Estimates, from a fitted model

ML-estimated melting point [K]:
SrMg3F8 (space group Fm-3m): 1398
F2 (space group P63/mmc): 76.5
SrBrI: 944
FeBrO: 1016
LiO5TiV: 1324
Ge2Au: 756
Yb2Cd: 980
NiAg2: 1195
SrMn4Os8: 2065
MnLaGaTe4: 1242
Li2Cu7Sn4: 990
CaAl6: 1061
Te0.34Se0.66: 626
Ba8EuCl12O3: 1311
Al2In: 691
HgPt3: 1516